Surrogate-model predictions for known or invented materials (not first-principles results).

Q: What does ML-r²SCAN give for Mg7BiPb3O2F19 in P21 (temperature: 300)?
A: The κL (avg., isotopically pure, 300 K, r2SCAN-BTE) is 1.30 W/m-K.

Q: What does ML-r²SCAN give for Ca2CP2O6Br2·5H2O in P-1?
A: The electronic part of the relative permittivity at the r²SCAN level is 2.56.

Q: What does ML-r2SCAN with HSE06 band edges give for Y5Si3 on top of CdS(10-10) (remark: this method failed a lab check)?
A: The Schottky barrier Φn is -0.13 eV.

Task: estimate the ML-r²SCAN result for CsLiUS4 in P1.
Answer: ΔEf -1.49 eV/atom